Surrogate-model predictions

monoclinic HfO2, complex of a Zr atom occupying a Hf site and an extra, interstitial Mn atom by ML-HSE06 => reaction energy gain for Zr_Hf(0) + Mn_i(+3) → Zr_Hf–Mn_i(+3) 0.1 eV